Output of a DFT surrogate (not calculations).

| formula | space group | system | functional | result |
|---|---|---|---|---|
| NaGaO₂ | I4̄2d | temperature: 300 | ML-r2SCAN | mean lattice thermal conductivity with one isotope of each element at 300 K by the Boltzmann equation in r2SCAN 9.7 W/(m K) |
| Li₃Cu₄Ir₃Au₂ | P2₁2₁2 | neutral Li vacancy defect (VLi), Li-rich | ML-r2SCAN | formation energy 1.59 eV |